At the ML-r²SCAN with hybrid band edges level, GaN covered by a-Ti0.8Hf0.2O2 (remark: a learned potential made the glass; this method failed a lab check) shows a CBO (Ti0.8Hf0.2O2 relative to GaN) of 0.73 eV.

At the ML-r²SCAN with hybrid band edges level, GaAs covered by a-Ga0.8Ti0.2O1.16N0.29 (remark: a learned potential made the glass; this method failed a lab check) shows a CBO (Ga0.8Ti0.2O1.16N0.29 relative to GaAs) of 0.43 eV.